Surrogate-model predictions

[ML-r2SCAN] GaP [F-43m], Ru migration by the interstitial mechanism, zinc-blende, charge +3: migration barrier = 1.54 eV
[ML-r2SCAN] 3C-SiC, beryllium diffusing interstitially, neutral charge state: migration barrier = 2.12 eV
[surrogate r2SCAN] zircon-type HfSiO₄, manganese diffusing interstitially, 1+ charge state: migration barrier = 0.61 eV
[ML-r2SCAN] bixbyite In₂O₃, rhenium diffusing interstitially, 2+ charge state: migration barrier = 1.91 eV
[ML-estimated r2SCAN] hexagonal La₂O₃, zirconium diffusing interstitially, 2+ charge state: migration barrier = 1.73 eV
[ML-r2SCAN] orthorhombic YF₃, sulfur diffusing interstitially, neutral charge state: migration barrier = 0.63 eV
[surrogate HSE06] rock salt MgO, diffusion of the Cl_{O}-V_{O} complex, 3+ charge state: migration barrier = 2.14 eV
[ML-HSE06] ordered zinc blende Si₀.₅Ge₀.₅, silver diffusing interstitially, neutral charge state: migration barrier = 0.52 eV